Properties predicted by machine learning (not first-principles results).

Crystal, Symmetry, Case, Functional, Remark, Result
amorphous W3Si2Te66S29, -, -, ML-r2SCAN+rVV10, a learned potential made the glass, formation energy per atom (E_form) 0.05 eV/atom
scandium (Sc), #229, dilute-limit In incorporation, ML-DFT-r2SCAN, -, ΔH_sol (elemental solute reference) -1.31 eV
SrRu2Te5, I4/mcm, -, ML-DFT-r2SCAN, -, bare plasma frequency ω_pl 1.92 eV
amorphous Si44Ca39La17 oxynitride with 40% N, -, -, ML-r2SCAN with HSE06's shift, a learned potential made the glass; this method failed a lab check, estimated E_g (Tauc) 4.17 eV
BaCoCu, #62, "point defect V(Co)⁰, Co-rich", ML-DFT-r2SCAN, -, defect formation enthalpy ΔH_f 0.20 eV
Cu₆Mg₃Sn₃Se₄Te₈, #8, point defect Hᵢ, ML-DFT-HSE06, further charges may be stable, transition level ε(+1/0) measured from the VBM 0.64 eV
"cubic SrO(100)/hexagonal AlN(101̄0) interface, fit 2", -, -, ML-r2SCAN+rVV10 with HSE06 band edges, -, valence band offset (SrO relative to AlN) -0.90 eV
BaSiN₂, #122, -, ML-DFT-HSE06, -, electronic dielectric constant 4.98